A fitted model's guesses for real and hypothetical materials.

[ML-r²SCAN] CaPdTeO6 [P-31c, trigonal]: estimated gap slope with log volume = -1.53 eV
[ML-r²SCAN] RhSbS3 [Pnma, orthorhombic]: estimated gap slope with log volume = 1.46 eV
[ML-r²SCAN] Sm2SiO4Se [Pbcm, orthorhombic] (remark: 4f levels left out): estimated gap slope with log volume = -1.89 eV
[ML-r2SCAN+rVV10] MgAcBiTe [R3c, rhombohedral]: estimated gap slope with log volume = 1.73 eV
[ML-r²SCAN] Na6Ca2TbAgS7 [P2/m, monoclinic] (remark: 4f levels left out): estimated gap slope with log volume = 1.49 eV
[ML-r2SCAN+rVV10] C8H12CrN2O4Se [Pmc21, orthorhombic]: estimated gap slope with log volume = 0.74 eV
[ML-r2SCAN+rVV10] WPbSe3S [P3m1]: estimated gap slope with log volume = 1.06 eV
[ML-r²SCAN] BiTh2TaO8 [I-42m, tetragonal]: estimated gap slope with log volume = 2.01 eV
[ML-r2SCAN+rVV10] Si2PN3Cl4 [Cmcm]: estimated gap slope with log volume = -0.15 eV
[ML-r2SCAN+U] CrV3O9 [Cc, monoclinic]: estimated gap slope with log volume = 1.19 eV
[ML-r²SCAN] BaIrSbO6 [P312]: estimated gap slope with log volume = 0.13 eV
[ML-r²SCAN] CaGeRuO5 [C2/c]: estimated gap slope with log volume = 0.21 eV